Machine-learning estimates, not calculations

1. P63/mmc Ti(10-10) on Fm-3m Co2FeSi(110): surrogate r2SCAN+rVV10 work of separation 4.85 J/m²
2. cubic TmAu(111) on top of A15 Nb3Au(111): surrogate r2SCAN+rVV10 work of separation 3.18 J/m²
3. cubic ScNiSb(110) on top of tetragonal CuInSe2(110): surrogate r2SCAN+rVV10 work of separation 1.75 J/m²
4. ReO3-type ScF3(110) on top of tetragonal PrOCl(001): surrogate r2SCAN+rVV10 work of separation 0.68 J/m²
5. rhombohedral CaSnF6(11-20) on top of orthorhombic CaNb2O4(010): surrogate r2SCAN+rVV10 work of separation 2.09 J/m²
6. P63mc CuI(10-10) on Fm-3m MgS(100): surrogate r2SCAN+rVV10 work of separation 0.38 J/m²
7. bct In(101) on top of orthorhombic Ba3P4(110): surrogate r2SCAN+rVV10 (remark: this method failed a lab check: work of separation) work of separation 0.76 J/m²
8. orthorhombic Cu2GeTe3(101) on top of CuAu-type NbIr(101): surrogate r2SCAN+rVV10 work of separation 2.36 J/m²
9. Zn(0001)/spinel-type MgGa2O4(001) interface: surrogate r2SCAN+rVV10 (remark: this method failed a lab check: a work of adhesion's change between two substrates) work of separation 0.57 J/m²
10. body-centered cubic Li(110) on top of orthorhombic Cr3C2(100): surrogate r2SCAN+rVV10 work of separation 2.42 J/m²
11. F-43m GaSb(110) on C2/c Nb2O5(100): surrogate r2SCAN+rVV10 work of separation 0.3 J/m²
12. Co(0001)/Co2Si-type Ni2Si(101) interface: surrogate r2SCAN+rVV10 (remark: this method has passed no lab check, and failed one on pairs that react) work of separation 4.16 J/m²
13. cubic BaZrO3(110) on top of tetragonal Cu2HgSiTe4(001): surrogate r2SCAN+rVV10 work of separation 0.71 J/m²
14. Pm-3m CuAu3(110) on Fm-3m BaO(100): surrogate r2SCAN+rVV10 (remark: this method failed a lab check: work of separation) work of separation 1.27 J/m²
15. B2 LiTl(100) on top of 4H SiC(10-10): surrogate r2SCAN+rVV10 (remark: this method failed a lab check: work of separation) work of separation 2.22 J/m²
16. Pbcn Rh2S3(010) on Fddd InOF(101): surrogate r2SCAN+rVV10 work of separation 0.95 J/m²
17. fcc Cu(111) on top of tetragonal Nb5Te4(110): surrogate r2SCAN+rVV10 work of separation 1.51 J/m²
18. CsCl-type VTc(111) on top of orthorhombic Ni2Si(101): surrogate r2SCAN+rVV10 work of separation 4.61 J/m²
19. cubic HoTe(100) on top of B2 PrHg(100): surrogate r2SCAN+rVV10 work of separation 1.41 J/m²
20. orthorhombic HfSi2(021) on top of cubic La2O3(110): surrogate r2SCAN+rVV10 (remark: this method failed a lab check: work of separation) work of separation 1.12 J/m²
21. γ-Ni(110) on top of tetragonal Ga2Te5(100): surrogate r2SCAN+rVV10 (remark: this method failed a lab check: work of separation) work of separation 2.22 J/m²
22. orthorhombic Y3Ge5(010) on top of rhombohedral Ti2O3(11-20): surrogate r2SCAN+rVV10 work of separation 1.32 J/m²
23. tetragonal TiAl3(001) on top of monoclinic TiS3(001): surrogate r2SCAN+rVV10 (remark: this method failed a lab check: work of separation) work of separation 2.03 J/m²
24. Pm-3m Ni3Si(111) on P-3m1 MgI2(0001): surrogate r2SCAN+rVV10 (remark: this method failed a lab check: work of separation) work of separation 0.4 J/m²
25. α-Co2Si(001) on top of L12 ThRh3(111): surrogate r2SCAN+rVV10 work of separation 4.02 J/m²
26. hexagonal MoN(10-10) on top of cubic Ir3Ge7(100): surrogate r2SCAN+rVV10 work of separation 2.22 J/m²
27. I4/mmm TiAl3(001) on P4/mmm MnPt(110): surrogate r2SCAN+rVV10 work of separation 4.57 J/m²
28. cubic CsHgF3(110) on top of orthorhombic Sb2Se3(100): surrogate r2SCAN+rVV10 work of separation 0.42 J/m²
29. hexagonal Zr5Al3C(0001) on top of hexagonal Zr(0001): surrogate r2SCAN+rVV10 work of separation 3.69 J/m²
30. orthorhombic CaH2(100) on top of C-type Lu2Si2O7(110): surrogate r2SCAN+rVV10 work of separation 1.12 J/m²
31. tetragonal MoO2(001) on top of tetragonal Fe2B(001): surrogate r2SCAN+rVV10 work of separation 2.99 J/m²
32. orthorhombic OsP2(010) on top of hexagonal Al5C3N(0001): surrogate r2SCAN+rVV10 work of separation 0.86 J/m²